Machine-learning estimates, not calculations

Formula	Theory	Remark	W_sep [J m-2]
P6/mmm TaB2(10-12) on Fm-3m ScSb(100)	ML-r2SCAN+rVV10	-	2.08
orthorhombic PdSi(011)/hexagonal SrPd5(10-10) stack	ML-r2SCAN+rVV10	-	3.64
1:2 ordered perovskite Ba3MgNb2O9(01-11)/cubic Mg3NF3(100) stack	ML-r2SCAN+rVV10	-	2.9
tetragonal HfH2(101)/cubic Nb3Sn(100) stack	ML-r2SCAN+rVV10	-	2.54
orthorhombic Cu3Ge(100)/orthorhombic Nb2C(100) stack	ML-r2SCAN+rVV10	-	3.39
bcc W(110)/hexagonal ScTe(10-11) stack	ML-r2SCAN+rVV10	-	2.81
cubic Ir(111)/rhombohedral BaNiF6(11-20) stack	ML-r2SCAN+rVV10	this method failed a lab check: work of separation	1.38
CaFe2O4-type SrY2O4(101)/α-CdP2(010) stack	ML-r2SCAN+rVV10	-	0.64
tetragonal TaP(001)/orthorhombic NiGe(001) stack	ML-r2SCAN+rVV10	-	4.11
hexagonal NiAs(10-10)/hexagonal BaAg5(11-21) stack	ML-r2SCAN+rVV10	-	1.66
Heusler Co2MnGe(111)/tetragonal Ag2BaGeS4(100) stack	ML-r2SCAN+rVV10	this method failed a lab check: work of separation	1.97
pyrochlore Bi2Ir2O7(100)/tetragonal Cu2ZnGeS4(001) stack	ML-r2SCAN+rVV10	this method failed a lab check: work of separation	1.47